| compound | symmetry | method | effective mass of electrons [m0] |
|---|---|---|---|
| InGdO₃ | P6₃cm, No. 185 | ML-r²SCAN | 0.39 |